Estimated by a model fitted to DFT

With ML-predicted r2SCAN+rVV10, we obtain for P63/mmc Hf(10-11) on I4/mmm Gd2BiO2(101) a work of separation of 2.8 J/m².
With ML-predicted r2SCAN+rVV10, we obtain for Mo(100) deposited on LuIr2(111) a work of separation of 4.8 J/m².